# Values estimated by a neural network for real and hypothetical materials (not first-principles results)

We ran ML-r²SCAN on the MAX-phase V2GaC(0001) surface and found that its r2SCAN-calculated hydrogen adsorption energy ΔE_H is -1.22 eV. When the (11-20) surface of Mg4AlB10 (space group P6/mmm) is calculated with ML-RPBE, the RPBE-calculated carbon adsorption energy ΔE_C* is 2.25 eV. We ran an ML model of the study of adsorption in HSE06+D4 (starting from r2SCAN+rVV10's structures) on the (11-20) surface of HfTiZrN (space group R3m) and found that its HSE06-D4 adsorption energy of CO is -3.70 eV. When the tetragonal La5SnGe2(001) surface (space group I4/mcm) is calculated with an ML model of the study of adsorption in HSE06 (starting from r2SCAN's structures), the adsorption energy E_ads of H at the HSE06 level is -0.85 eV. We ran ML-r²SCAN on the (001) surface of LaBiTe (space group P4/nmm) and found that its r2SCAN-calculated oxygen adsorption energy ΔE_O is 0.24 eV. When the cubic CrMnCoSi(110) surface (space group F-43m) is calculated with ML-RPBE, the RPBE-calculated hydrogen adsorption energy ΔE_H* is -0.73 eV. When the orthorhombic YCuGa(101) surface (space group Pnma) is calculated with ML-RPBE, the RPBE-calculated hydrogen adsorption energy ΔE_H* is -0.61 eV. When the (001) surface of Sc4RhZn3 (space group P4/mmm) is calculated with ML-RPBE, the RPBE-calculated hydrogen adsorption energy ΔE_H* is -0.58 eV.